# Approximate values from a learned model for real and hypothetical materials

compound  symmetry  case  method  remark  result
cesium niobium fluoride Cs2NbF6  No. 12  -  ML-r2SCAN  -  estimated band gap 0.85 eV
Si–Mg–O–N glass (32.9 at.% Si, 6.3 at.% Mg, 38.3 at.% O and 22.5 at.% N)  -  -  ML-r²SCAN+rVV10  a learned potential made the glass  E-modulus 134 GPa
Sm2O2Te(101) (I4/mmm) on an AgI(111)B (F-43m) substrate  -  -  ML-r²SCAN+rVV10 with HSE06 band edges  4f levels left out  VBO (Sm2O2Te − AgI) 1.01 eV
Al22.8La17.2O60 glass  -  -  ML-r²SCAN+rVV10  a learned potential made the glass  density ρ 4.74 g/cm³
KBi5Fe8  C2/m  (20-1) surface  ML-r2SCAN  -  E_surf 0.35 J m-2
intermetallic ZnIrBi  No. 216  -  ML-r2SCAN  without LO-TO splitting  highest optical phonon frequency at Γ 160 cm-1
C5H10Ag2N4S2  No. 13  -  ML-r²SCAN+rVV10  -  conduction-band effective mass 1.35 m0
AgB8Ge2In5O24  No. 2  (101) face  ML-r2SCAN  -  E_surf 0.86 J m-2